Calculated results with some random noise added

Crystal, Space group, Case, Method, Remark, Binding energy (positive if they attract) (Ba_Hf(0) + Ta_Hf(+1) → Ba_Hf–Ta_Hf(+1)) [eV]
monoclinic HfO₂, P2₁/c, complex of a tantalum-on-hafnium substitution and a barium-on-hafnium substitution, approximate HSE06 hybrid DFT, the host may rearrange around Ba_Hf–Ta_Hf(+1); the host may rearrange around Ba_Hf(0), 0.55